Approximate values from a learned model for materials that may not exist (not calculations)

At the ML-r2SCAN with HSE06's shift level, non-crystalline C-Si-N-O (32 at.% Si, 28 at.% N and 6 at.% O, balance C, 2.610 g/cc) (remark: a learned potential made the glass; this method failed a lab check) shows a refractive index at 633 nm of 2.41.